- PdIr2Mn12Au21 [Pmmm]: ML-DFT (r2SCAN) bulk modulus 141 GPa